Rough figures, taken from calculations and perturbed at random

{"compound": "wurtzite AlN", "space_group": "P63mc", "system": "C on N's site next to Ge on Al's site", "method": "approximate hybrid DFT (HSE06)", "E_bind for neutral defects (isolated defects minus complex) [eV]": 4.78}
{"compound": "diamond-cubic germanium", "space_group": "Fd3̄m", "system": "aluminum–hydrogen defect pair (Al_Ge–Hᵢ)", "method": "approximate hybrid DFT (HSE06)", "E_bind for Fermi level in the middle of the gap (isolated defects minus complex) [eV]": 1.09}
{"compound": "monoclinic hafnium oxide", "space_group": "P2₁/c", "system": "sulfur–tantalum defect pair (S_O–Ta_Hf)", "method": "approximate hybrid DFT (HSE06)", "remark": "a level of S_O–Ta_Hf may be missing", "E_bind for S_O (q = 0) + Ta_Hf (q = -1) ⇌ (S_O-Ta_Hf) (q = -1) (isolated defects minus complex) [eV]": 0.32}
{"compound": "zinc-blende gallium arsenide", "space_group": "F4̄3m", "system": "nitrogen–silicon defect pair (N_As–Si_As)", "method": "approximate hybrid DFT (HSE06)", "E_bind for N_As (q = 0) + Si_As (q = -1) ⇌ (N_As-Si_As) (q = -1) (isolated defects minus complex) [eV]": -0.3}
{"compound": "HfZrO4", "space_group": "Pc", "system": "C on O's site next to Y on Zr's site, an ordered alloy", "method": "approximate hybrid DFT (HSE06)", "remark": "the host may rearrange around C_O–Y_Zr(+3); the host may rearrange around C_O(+4)", "E_bind for C_O (q = +4) + Y_Zr (q = -1) ⇌ (C_O-Y_Zr) (q = +3) (isolated defects minus complex) [eV]": 0.6}
{"compound": "low quartz (silica)", "system": "boron–hafnium defect pair (B_Si–Hf_Si)", "method": "approximate hybrid DFT (HSE06)", "remark": "the host may rearrange around B_Si–Hf_Si(+1)", "E_bind for B_Si (q = +1) + Hf_Si (q = 0) ⇌ (B_Si-Hf_Si) (q = +1) (isolated defects minus complex) [eV]": 1.12}
{"compound": "β-gallium oxide", "space_group": "C2/m", "system": "fluorine–germanium defect pair (F_O–Ge_Ga)", "method": "approximate hybrid DFT (HSE06)", "E_bind for neutral defects (isolated defects minus complex) [eV]": 0.03}
{"compound": "bixbyite indium oxide", "system": "aluminum–tungsten defect pair (Al_In–W_In)", "method": "approximate hybrid DFT (HSE06)", "E_bind for Al_In (q = 0) + W_In (q = +3) ⇌ (Al_In-W_In) (q = +3) (isolated defects minus complex) [eV]": 0}
{"compound": "α-alumina", "space_group": "R3̄c", "system": "gallium–silicon defect pair (Ga_Al–Si_Al)", "method": "approximate hybrid DFT (HSE06)", "E_bind for Ga_Al (q = 0) + Si_Al (q = -1) ⇌ (Ga_Al-Si_Al) (q = -1) (isolated defects minus complex) [eV]": -0.15}
{"compound": "4H-silicon carbide", "space_group": "P6₃mc", "system": "silicon–fluorine defect pair (Si_C–Fᵢ)", "method": "approximate hybrid DFT (HSE06)", "E_bind for Fermi level at the conduction band minimum (isolated defects minus complex) [eV]": 0.41}
{"compound": "hexagonal gallium nitride", "system": "fluorine–oxygen defect pair (F_N–O_N)", "method": "approximate hybrid DFT (HSE06)", "E_bind for Fermi level at the conduction band minimum (isolated defects minus complex) [eV]": 0.31}
{"compound": "IGZO", "space_group": "P2/m", "system": "magnesium–vacancy defect pair (Mg_Zn–V_Ga), alloy in an ordered configuration", "method": "approximate hybrid DFT (HSE06)", "remark": "v_Ga can rearrange into a lower defect", "E_bind for Fermi level at the conduction band minimum (isolated defects minus complex) [eV]": -0.03}